formula & space group & system & functional & result \\
\hline
monoclinic Al$_{3}$AcCaO$_{7}$ & P2$_{1}$ & at a temperature of 300 K & ML-r2SCAN+U+rVV10 & isotopically pure lattice thermal conductivity 2.0 W/(m K) \\
AuGa3O6 & P4/mbm & - & ML-r2SCAN meta-GGA & bulk modulus 174 GPa \\